Predictions of a model fitted to DFT (not calculations).

When a two-layer La2TeI2 slab is calculated with ML-r²SCAN+rVV10 (remark: this method failed a lab check), the work of separation is 0.206 J m-2.
We ran ML-r²SCAN+rVV10 on a two-layer ZrTeS slab (remark: this method failed a lab check) and found that its work of separation is 0.283 J m-2.
When a two-layer YSe3 slab is calculated with ML-r²SCAN+rVV10 (remark: this method failed a lab check), the work of separation is 0.372 J m-2.
When bilayer PtI2 is calculated with ML-r²SCAN+rVV10 (remark: this method failed a lab check), the work of separation is 0.313 J m-2.
We ran ML-r²SCAN+rVV10 on a two-layer GeTa2F12 slab (remark: this method failed a lab check) and found that its work of separation is 0.328 J m-2.
We ran ML-r²SCAN+rVV10 on a two-layer Bi2Se2Te slab (remark: this method failed a lab check) and found that its work of separation is 0.292 J m-2.
When a two-layer FeTe2 slab is calculated with ML-r²SCAN+rVV10 (remark: this method failed a lab check), the work of separation is 0.446 J m-2.
We ran ML-r²SCAN+rVV10 on a two-layer ZrTeSe4 slab (remark: this method failed a lab check) and found that its work of separation is 0.274 J m-2.
We ran ML-r²SCAN+rVV10 on a two-layer Zr2AgI2 slab (remark: this method failed a lab check) and found that its work of separation is 0.292 J m-2.
We ran ML-r²SCAN+rVV10 on bilayer LuAgAs2Se6 (remark: this method failed a lab check) and found that its work of separation is 0.280 J m-2.
When a two-layer Bi2Te2S slab is calculated with ML-r²SCAN+rVV10 (remark: this method failed a lab check), the work of separation is 0.289 J m-2.
We ran ML-r²SCAN+rVV10 on a two-layer PbBi2Se4 slab (remark: this method failed a lab check) and found that its work of separation is 0.294 J m-2.
When bilayer PdO2 is calculated with ML-r²SCAN+rVV10 (remark: this method failed a lab check), the work of separation is 0.384 J m-2.
We ran ML-r²SCAN+rVV10 on a two-layer InSe slab (remark: this method failed a lab check) and found that its work of separation is 0.240 J m-2.
We ran ML-r²SCAN+rVV10 on bilayer CrPS3 (remark: this method failed a lab check) and found that its work of separation is 0.270 J m-2.
We ran ML-r²SCAN+rVV10 on bilayer TiTaS4 (remark: this method failed a lab check) and found that its work of separation is 0.339 J m-2.
We ran ML-r²SCAN+rVV10 on a two-layer Bi3Br8 slab (remark: this method failed a lab check) and found that its work of separation is 0.214 J m-2.
When bilayer Cu3Te2O6Br2 is calculated with ML-r²SCAN+rVV10 (remark: this method failed a lab check), the work of separation is 0.272 J m-2.
When a two-layer MnSb2Se4 slab is calculated with ML-r²SCAN+rVV10 (remark: this method failed a lab check), the work of separation is 0.307 J m-2.
When bilayer Hf2PTe2 is calculated with ML-r²SCAN+rVV10 (remark: this method failed a lab check), the work of separation is 0.355 J m-2.
We ran ML-r²SCAN+rVV10 on a two-layer AuSe slab (remark: this method failed a lab check) and found that its work of separation is 0.400 J m-2.
We ran ML-r²SCAN+rVV10 on a two-layer V2PdS6 slab (remark: this method failed a lab check) and found that its work of separation is 0.368 J m-2.
We ran ML-r²SCAN+rVV10 on a two-layer Cu2Te slab (remark: this method failed a lab check) and found that its work of separation is 0.373 J m-2.
When a two-layer FeSe2 slab is calculated with ML-r²SCAN+rVV10 (remark: this method failed a lab check), the work of separation is 0.422 J m-2.
When a two-layer Na2Pt(SH)6 slab is calculated with ML-r²SCAN+rVV10 (remark: this method failed a lab check), the work of separation is 0.311 J m-2.
When bilayer CaBi2(H2O)2 is calculated with ML-r²SCAN+rVV10 (remark: this method failed a lab check), the work of separation is 0.383 J m-2.
When a two-layer SnSiTe3 slab is calculated with ML-r²SCAN+rVV10 (remark: this method failed a lab check), the work of separation is 0.291 J m-2.
We ran ML-r²SCAN+rVV10 on a two-layer NbTe2 slab (remark: this method failed a lab check) and found that its work of separation is 0.452 J m-2.
When a two-layer Nb2CSe2 slab is calculated with ML-r²SCAN+rVV10 (remark: this method failed a lab check), the work of separation is 0.386 J m-2.
We ran ML-r²SCAN+rVV10 on a two-layer ZnAsS3 slab (remark: this method failed a lab check) and found that its work of separation is 0.268 J m-2.
When bilayer CaB2N2As10 is calculated with ML-r²SCAN+rVV10 (remark: this method failed a lab check), the work of separation is 0.314 J m-2.
When bilayer Sn2Sb2Se5 is calculated with ML-r²SCAN+rVV10 (remark: this method failed a lab check), the work of separation is 0.324 J m-2.